Neural-network predictions for possibly hypothetical materials (not calculations):

Mg4Zn2S3O3 (P21) / ML-r2SCAN / hole eff. mass 1.7 m₀
Li3Mg12In2Bi6As4P (R-3m) / ML-r²SCAN+rVV10 / hole eff. mass 0.4 m₀
Nd2MoO6 (C2/c) / ML-r2SCAN / hole eff. mass 2.5 m₀
AgCuPO4 (#61) / ML-r2SCAN / hole eff. mass 7 m₀
C5H8O3S (P-1) / ML-r²SCAN+rVV10 / hole eff. mass 7 m₀
AgAlP2S6 (#43) / ML-r²SCAN, averaged at 300 K, over all directions / avg. mh* 2.4 m₀
Te2SO3 (Pmn21) / ML-r²SCAN+rVV10 / hole eff. mass 1.3 m₀
Ca3YMn3O3(BO3)4 (Pm) / ML-r²SCAN+U / hole eff. mass 4 m₀
Cd4SiTe6 (#9) / ML-r2SCAN / hole eff. mass 0.7 m₀
Ca4MgCdPdF16 (#2) / ML-r2SCAN / hole eff. mass 16 m₀
RuSi4P4 (#1) / ML-r2SCAN / hole eff. mass 1.1 m₀
Cs10Cd3PH2I15 (#4) / ML-r2SCAN / hole eff. mass 10 m₀
NaCdAuTe2 (#49) / ML-r2SCAN / hole eff. mass 0.6 m₀
K3Ca2PaSe6 (#12) / ML-r²SCAN+rVV10 / hole eff. mass 2.6 m₀
Cu2Ga2Se3S (#5) / ML-r2SCAN / hole eff. mass 0.7 m₀
Ba4HfGeSe2S6 (#71) / ML-r²SCAN+rVV10 / hole eff. mass 1.0 m₀